Estimates, from a fitted model

Columns: ML-estimated lowest direct gap [electron volts]; ML-estimated enthalpy of formation [eV per atom]; ML-estimated band-gap energy [eV]
LiBr0.46I0.54, 5.82 -1.58 6.15